Surrogate-model predictions

Task: estimate the surrogate r2SCAN+rVV10 result for Re(0001) on GaPO4(01−12) (berlinite structure) (remark: this method failed a lab check: a work of adhesion's change between two substrates).
Answer: reversible work per unit area to separate the interface into two free surfaces 1.54 J/m^2

Q: What does surrogate r2SCAN+rVV10 give for P-6m2 MoC(10-10) on F-43m HfPdSn(100) (remark: this method failed a lab check: work of separation)?
A: The work per unit area to separate the interface into two free surfaces is 3.27 J/m^2.

Task: estimate the surrogate r2SCAN+rVV10 result for I4/mmm K2HgO2(110) on top of Fm-3m cesium tellurium chloride (110).
Answer: work per unit area to separate the interface into two free surfaces 0.21 J/m^2

Task: estimate the surrogate r2SCAN+rVV10 result for Ca(111) on W2B(101) (CuAl2 structure) (remark: this method has passed no lab check, and failed one on pairs that react).
Answer: reversible work per unit area to separate the interface into two free surfaces 2.59 J/m^2

Q: What does surrogate r2SCAN+rVV10 give for the interface between gold(111) and lead tungstate (101) (remark: this method failed a lab check: a work of adhesion's change between two substrates)?
A: The reversible work per unit area to separate the interface into two free surfaces is 0.56 J/m^2.

Q: What does surrogate r2SCAN+rVV10 give for P-6m2 ZrTe(10-11) on I4/mcm Nb5Ge3(101)?
A: The work per unit area to separate the interface into two free surfaces is 3.28 J/m^2.

Q: What does surrogate r2SCAN+rVV10 give for Fd-3m LaRh2(111) on top of Cmcm BaPdS2(110) (remark: this method failed a lab check: work of separation)?
A: The work per unit area to separate the interface into two free surfaces is 1.66 J/m^2.

Q: What does surrogate r2SCAN+rVV10 give for I4/mcm Zr2Ni(110) on top of Pn-3m SiC2N4(111) (remark: this method failed a lab check: work of separation)?
A: The work per unit area to separate the interface into two free surfaces is 2.36 J/m^2.

Q: What does surrogate r2SCAN+rVV10 give for P6_3/mcm Zr5Al3C(0001) on top of P6_3/mmc Zr2InN(0001)?
A: The work per unit area to separate the interface into two free surfaces is 3.49 J/m^2.

Task: estimate the surrogate r2SCAN+rVV10 result for I4/mmm Sr4P2O(001) on top of I4_1/a SrZnF4(001).
Answer: work per unit area to separate the interface into two free surfaces 0.88 J/m^2

Task: estimate the surrogate r2SCAN+rVV10 result for Pm-3m ErMg(100) on top of I-42d silver aluminum telluride (110) (remark: this method failed a lab check: work of separation).
Answer: work per unit area to separate the interface into two free surfaces 2.13 J/m^2

Task: estimate the surrogate r2SCAN+rVV10 result for I4/mmm In(101) on Pm-3m HoHg(111).
Answer: work per unit area to separate the interface into two free surfaces 2.04 J/m^2

Task: estimate the surrogate r2SCAN+rVV10 result for P2_1/m Ir4Si5(001) on top of P4/mmm thallium tetrafluoroaluminate (001) (remark: this method failed a lab check: work of separation).
Answer: work per unit area to separate the interface into two free surfaces 0.42 J/m^2

Task: estimate the surrogate r2SCAN+rVV10 result for Pnma nickel monosilicide (001) on top of Cmcm CsCuO(100) (remark: this method failed a lab check: work of separation).
Answer: work per unit area to separate the interface into two free surfaces 1.48 J/m^2

Q: What does surrogate r2SCAN+rVV10 give for P6/mmm titanium diboride (0001) on top of P2/c indium niobate (110) (remark: this method failed a lab check: work of separation)?
A: The work per unit area to separate the interface into two free surfaces is 3.48 J/m^2.

Task: estimate the surrogate r2SCAN+rVV10 result for Fm-3m lead fluoride (110) on top of Fdd2 gold(III) oxide (110).
Answer: work per unit area to separate the interface into two free surfaces 0.82 J/m^2

Task: estimate the surrogate r2SCAN+rVV10 result for I4_1/a SrZnF4(101) on top of Amm2 barium titanate (100).
Answer: work per unit area to separate the interface into two free surfaces 1.4 J/m^2

Q: What does surrogate r2SCAN+rVV10 give for P4_2/n silver orthosilicate (101) on top of R-3m GST124(0001)?
A: The work per unit area to separate the interface into two free surfaces is 0.79 J/m^2.

Q: What does surrogate r2SCAN+rVV10 give for the interface between iridium(001) and magnesium tungstate (−111) (remark: this method failed a lab check: a work of adhesion's change between two substrates)?
A: The reversible work per unit area to separate the interface into two free surfaces is 1.28 J/m^2.

Task: estimate the surrogate r2SCAN+rVV10 result for Pm-3m SmRh(100) on I4/mcm Zr2Si(001).
Answer: work per unit area to separate the interface into two free surfaces 4.88 J/m^2

Task: estimate the surrogate r2SCAN+rVV10 result for Fm-3m potassium selenide (111) on top of I-4 InPS4(100).
Answer: work per unit area to separate the interface into two free surfaces 0.28 J/m^2

Q: What does surrogate r2SCAN+rVV10 give for P6/mmm yttrium diboride (10-11) on top of Fm-3m sodium chloride (110) (remark: this method failed a lab check: work of separation)?
A: The work per unit area to separate the interface into two free surfaces is 0.61 J/m^2.

Task: estimate the surrogate r2SCAN+rVV10 result for Pnma platinum monogermanide (001) on top of Pnma SrNbO3(101).
Answer: work per unit area to separate the interface into two free surfaces 1.65 J/m^2

Q: What does surrogate r2SCAN+rVV10 give for P6/mmm NdGa2(0001) on top of R-3 bismuth triiodide (0001) (remark: this method failed a lab check: work of separation)?
A: The work per unit area to separate the interface into two free surfaces is 1.52 J/m^2.

Task: estimate the surrogate r2SCAN+rVV10 result for Pm-3n Mo3Ga(110) on top of P6/mmm YCu5(10-10).
Answer: work per unit area to separate the interface into two free surfaces 3.66 J/m^2

Task: estimate the surrogate r2SCAN+rVV10 result for the interface between palladium(001) and Al-ended vanadium aluminum carbide (0001) (remark: this method has passed no lab check, and failed one on pairs that react).
Answer: reversible work per unit area to separate the interface into two free surfaces 4.9 J/m^2

Task: estimate the surrogate r2SCAN+rVV10 result for P6_3mc gallium nitride (11-20) on top of I4_1/a CaZnF4(001).
Answer: work per unit area to separate the interface into two free surfaces 2.03 J/m^2

Q: What does surrogate r2SCAN+rVV10 give for P6_3/mmc nickel antimonide (10-10) on top of P-3m1 neodymium oxysulfide (0001) (remark: this method failed a lab check: work of separation)?
A: The work per unit area to separate the interface into two free surfaces is 0.5 J/m^2.

Task: estimate the surrogate r2SCAN+rVV10 result for Fm-3m scandium dodecaboride (110) on top of I4/mcm pentaniobium trisilicide (110).
Answer: work per unit area to separate the interface into two free surfaces 4.54 J/m^2

Q: What does surrogate r2SCAN+rVV10 give for R-3c gallium oxide (0001) on top of F-43m gallium antimonide (100)?
A: The work per unit area to separate the interface into two free surfaces is 1.01 J/m^2.

Q: What does surrogate r2SCAN+rVV10 give for Fm-3m dysprosium dihydride (111) on top of P-6c2 BaTiSi3O9(0001) (remark: this method failed a lab check: work of separation)?
A: The work per unit area to separate the interface into two free surfaces is 1.84 J/m^2.

Q: What does surrogate r2SCAN+rVV10 give for R3m barium titanate (11-20) on top of F-43m indium phosphide (100)?
A: The work per unit area to separate the interface into two free surfaces is 0.79 J/m^2.